Machine-learning estimates.

VPuF<sub>5</sub> (C2/c) by ML-r2SCAN meta-GGA → E<sub>g</sub> (r2SCAN, no SOC) 0.59 eV
AgGaIBr<sub>3</sub> (P1) by ML-r2SCAN meta-GGA → E<sub>g</sub> (r2SCAN, no SOC) 3.02 eV
InTeF<sub>5</sub> (C2/c) by ML-r2SCAN meta-GGA → E<sub>g</sub> (r2SCAN, no SOC) 2.68 eV
Al<sub>8</sub>O<sub>7</sub>Cl<sub>8</sub> (P-1) by ML-r2SCAN meta-GGA → E<sub>g</sub> (r2SCAN, no SOC) 3.50 eV
BaSr<sub>3</sub>Ge<sub>4</sub>O<sub>12</sub> (Pm) by ML-r2SCAN meta-GGA → E<sub>g</sub> (r2SCAN, no SOC) 2.11 eV
KRhO<sub>2</sub> (R-3m) by ML-r2SCAN meta-GGA → E<sub>g</sub> (r2SCAN, no SOC) 1.76 eV
CsLiBrCl (Cmcm) by ML-r2SCAN meta-GGA → E<sub>g</sub> (r2SCAN, no SOC) 5.61 eV
Ge<sub>3</sub>Te<sub>2</sub>Se (P3m1) by ML-r2SCAN meta-GGA → E<sub>g</sub> (r2SCAN, no SOC) 0.55 eV
UTiV2O10 (Fddd) by ML-r2SCAN meta-GGA → E<sub>g</sub> (r2SCAN, no SOC) 2.36 eV
C20H16N4O4 (P-1) by ML-r2SCAN meta-GGA → E<sub>g</sub> (r2SCAN, no SOC) 2.35 eV
CrH<sub>23</sub>C<sub>23</sub>NO<sub>5</sub> (P312) by ML-r2SCAN meta-GGA → E<sub>g</sub> (r2SCAN, no SOC) 2.52 eV
Li2SnI2Br4 (I4/mmm) by ML-r2SCAN meta-GGA → E<sub>g</sub> (r2SCAN, no SOC) 1.15 eV